Approximate values from a learned model for materials that may not exist (not first-principles results).

When the (010) surface plane of H2 Hg1 O4 P1 (space group P2<sub>1</sub>/c, #14) is calculated with ML-r2SCAN, the γ<sub>surf</sub> is 0.22 J m-2.
We ran ML-r2SCAN on the (210) surface of Ca2Sb (space group Pnma) and found that its γ<sub>surf</sub> is 0.58 J m-2.